Machine-learning estimates, not calculations

compound & functional & remark & work of separation [J/m^2] \\
\hline
silver gallium selenide (110) (I-42d)/cadmium chloride (0001) (R-3m) interface & ML-estimated r²SCAN+rVV10 & - & 0.17 \\
palladium ditelluride (0001) (P-3m1)/Sr2GeSe4 (100) (Ama2) interface & ML-estimated r²SCAN+rVV10 & this method failed a lab check: work of separation & 0.37 \\
Mg2NF (001) (I41/amd)/neodymium oxychloride (001) (P4/nmm) interface & ML-estimated r²SCAN+rVV10 & - & 0.55 \\
I4/mmm ZrH2(101) on Cmcm BaZnOS(110) & ML-estimated r²SCAN+rVV10 & this method failed a lab check: work of separation & 1.79 \\
SrPd2 (100) (Fd-3m)/hafnium oxide (001) (P42/nmc) interface & ML-estimated r²SCAN+rVV10 & this method failed a lab check: work of separation & 1.25 \\
nickel antimonide (10-10) (P63/mmc)/molybdenum dioxide (101) (P42/mnm) interface & ML-estimated r²SCAN+rVV10 & - & 1.3 \\
tantalum carbide (100) (Fm-3m)/CdZnTe2 (100) (P-4m2) [zincblende (110)] interface & ML-estimated r²SCAN+rVV10 & this method failed a lab check: work of separation & 0.65 \\
tungsten (100) (Pm-3n)/Ag2BaSnS4 (001) (I222) interface & ML-estimated r²SCAN+rVV10 & this method failed a lab check: work of separation & 2.7 \\
PrCd (110) (Pm-3m)/tantalum nitride (10-10) (P-6m2) interface & ML-estimated r²SCAN+rVV10 & - & 2.22 \\
titanium carbide (100) (Fm-3m)/molybdenum diphosphide (010) (Cmc21) interface & ML-estimated r²SCAN+rVV10 & - & 1.75 \\
C2/m CoGe(100) on P43212 ZnP2(001) & ML-estimated r²SCAN+rVV10 & this method failed a lab check: work of separation & 1.68 \\
molybdenum dioxide (10-1) (P21/c)/tungsten ditelluride (001) (Pmn21) interface & ML-estimated r²SCAN+rVV10 & - & 0.3 \\